Estimated by a model fitted to DFT

ML-estimated HSE06 predicts that one Y atom in place of a host Ga atom paired with Mg on the Ga sublattice at nearest-neighbour distance in zinc-blende GaAs has a fixed-charge binding energy (q = -1) of -0.01 eV.
ML-predicted HSE06 gives Zn occupying one Si site paired with Sr on the Si sublattice at nearest-neighbour distance in beta-Si3N4 a pair binding energy for a Fermi level at the valence band's top of 1.5 eV.
ML-HSE06 predicts that Ta at a Ga site beside Re in place of one In atom in CuAu-type InGaAs2 (an ordered alloy) has a binding energy with pair and constituents neutral of 0.32 eV.
estimated HSE06 predicts that a single Cr interstitial as a nearest neighbour of interstitial Ni in diamond cubic Si has a binding energy for E_F pinned at the valence band's top of 0.22 eV.
ML-HSE06 predicts that the Hf_Al-Sn_Al pair in wurtzite AlN has a Fermi-level-dependent binding energy at mid-gap of -0.56 eV.
estimated HSE06 gives Be substituting for Hf paired with Cd in place of one Hf atom in HfZrO4 in Pc (an ordered alloy) a binding energy at E_F = mid-gap of -0.24 eV.
ML-predicted HSE06 predicts that the Zn_Si-V_Si pair in hafnon, HfSiO4 has a binding energy (positive if they attract) (Zn_Si(0) + v_Si(0) → Zn_Si–v_Si(0)) of 1.34 eV.
ML-predicted HSE06 predicts that the first-neighbour pair formed by As at a site normally held by Ga and substitutional Ag on the Ga site in β-Ga2O3 has a stabilization energy of the pair in Ag_Ga(0) + As_Ga(+2) → Ag_Ga–As_Ga(+2) of 0.48 eV.
ML-estimated HSE06 predicts that the first-neighbour pair formed by the I-on-N substitution and the In_Ga substitutional defect in wurtzite GaN in P63mc has a E_B (neutral) of 0.14 eV.
ML-HSE06 gives substitutional Sc on the Al site immediately neighbouring the C_Al substitutional defect in alpha-Al2O3 an energy released by the reaction C_Al(-3) + Sc_Al(-1) → C_Al–Sc_Al(-4) of 2 eV.
estimated HSE06 predicts that Be replacing a C atom paired with an In atom occupying a Si site in 4H-SiC has a stabilization energy of the pair in Be_C(+1) + In_Si(0) + h⁺ → Be_C–In_Si(+2) of 1.8 eV.
surrogate HSE06 predicts that interstitial Cr paired with a N interstitial in monoclinic HfO2 in P21/c has a binding energy (positive if they attract) (Fermi level at the conduction band's bottom) of -0.31 eV.
ML-HSE06 predicts that O at an interstitial site immediately neighbouring one Zn atom in place of a host Si atom in α-quartz SiO2 has a binding energy (positive if they attract) (Zn_Si(0) + O_i(0) → Zn_Si–O_i(0)) of 2.23 eV.
ML-HSE06 gives As on O's site next to interstitial vanadium (V, which isn't a vacancy) in monoclinic ZrO2 in P21/c a binding energy (positive if they attract) (As_O(-1) + vanadium_i(+1) → As_O–vanadium_i(0)) of 0.92 eV.
ML-estimated HSE06 gives the F interstitial in the first coordination shell of a vacancy left by a missing O atom in wurtzite ZnO a binding energy of the neutral pair of 2.14 eV.
ML-estimated HSE06 predicts that a complex of an empty Cu lattice site and Si on the Cu sublattice at nearest-neighbour separation in cuprite Cu2O has a fixed-charge binding energy for Si_Cu(+1) + v_Cu(-1) → Si_Cu–v_Cu(0) of 0.88 eV.
ML-HSE06 gives a complex of one Co atom in an interstitial position and an interstitial Co atom at nearest-neighbour separation in bixbyite In2O3 a charge-conserving binding energy for Co_i(+2) + Co_i(+2) → Co_i–Co_i(+4) of -1.2 eV.
ML-HSE06 predicts that a single Te atom replacing Ge as a nearest neighbour of the Co interstitial in Ge-I has a complex binding energy, Te_Ge(+2) + Co_i(+1) + e⁻ → Te_Ge–Co_i(+2) of -0.37 eV.
ML-estimated HSE06 gives one Mn atom in place of a host Zr atom and a single Cu interstitial side by side in zircon, ZrSiO4 a fixed-charge binding energy for Mn_Zr(+1) + Cu_i(+2) → Mn_Zr–Cu_i(+3) of -0.2 eV.
ML-HSE06 gives interstitial Be next to interstitial H in bulk 2H-WSe2 a binding energy (positive if they attract) (Be_i(0) + H_i(0) → Be_i–H_i(0)) of 0.98 eV.
ML-estimated HSE06 gives the Mo_W-Cu_i complex in 2H-WS2 in P63/mmc a binding energy of the pair in charge state +1 of -0.01 eV.
surrogate HSE06 gives Si on Sr's site next to Te on O's site in tetragonal SrTiO3 a binding energy (positive if they attract) (Si_Sr(+2) + Te_O(0) → Si_Sr–Te_O(+2)) of 0.89 eV.
ML-predicted HSE06 gives the Na_La-Cr_i pair in rhombohedral LaAlO3 an association energy for Na_La(-2) + Cr_i(+2) → Na_La–Cr_i(0) of 1.49 eV.
ML-predicted HSE06 gives Al on Mo's site next to Se on S's site in molybdenite (MoS2) in P63/mmc a binding energy (positive if they attract) (between neutral defects) of 0.05 eV.
surrogate HSE06 predicts that tin replacing an indium atom beside phosphorus on the oxygen site in InGaZnO4 in P2/m (an ordered alloy) has a binding energy (positive if they attract) (Fermi level at the conduction band's bottom) of 0.57 eV.
estimated HSE06 predicts that substitutional In on the Ge sublattice beside Ga substituting for O in rutile GeO2 has a pair binding energy for a Fermi level at the conduction band's bottom of -0.52 eV.
ML-predicted HSE06 gives a complex of W substituting for B and a vacant N site at nearest-neighbour separation in hexagonal BN a binding energy (positive if they attract) (between neutral defects) of 4.96 eV.
ML-estimated HSE06 gives a single Nb atom replacing Mg paired with K occupying one Mg site at nearest-neighbour distance in rock-salt MgO a complex binding energy with E_F at mid-gap of 0.89 eV.